formula & symmetry & method & interband ε2 (1 eV) \\
\hline
Sc$_2$NiAu$_3$ & P4mm & ML-DFT-r2SCAN & 14.0 \\
LaNi2Pt4 & P42/mnm & ML-DFT-r2SCAN & 46.5 \\
Ag$_6$In & R$\bar{3}$ & ML-DFT-r2SCAN & 17.4 \\
ordered Zn$_{1.75}$Cd$_{0.25}$Ge & P4$_2$/n & ML-DFT-r2SCAN & 38.0 \\
Ca$_2$Ni$_2$Pt$_2$As$_3$ & I$\bar{4}$m2 & ML-DFT-r2SCAN & 23.2 \\
Th$_7$Ga$_{15}$Ag$_7$Sb$_7$Au$_8$ & C2/m & ML-DFT-r2SCAN & 38.9 \\
La$_4$W$_3$Te$_{10}$ & Cmce & ML-r2SCAN+U & 4.97 \\
SrRhIF & P4/nmm & ML-DFT-r2SCAN & 2.16 \\
VCrAgGa & F$\bar{4}$3m & ML-DFT-r2SCAN & 16.7 \\
Ca$_2$Rh$_2$Sb & P$\bar{1}$ & ML-DFT-r2SCAN & 28.3 \\
V$_2$MoCr & P4/mmm & ML-DFT-r2SCAN & 35.8 \\
Ba$_2$Ca$_2$GePd$_{12}$ & C2/m & ML-DFT-r2SCAN & 27.8 \\
La$_2$Ru$_2$Ge & C2/c & ML-DFT-r2SCAN & 33.8 \\
Ta3Al2CrRu2 & P-3m1 & ML-DFT-r2SCAN & 26.4 \\
HfPdNiGa & I-4m2 & ML-DFT-r2SCAN & 31.3 \\
V3Cu2Al & P4/mmm & ML-DFT-r2SCAN & 25.0 \\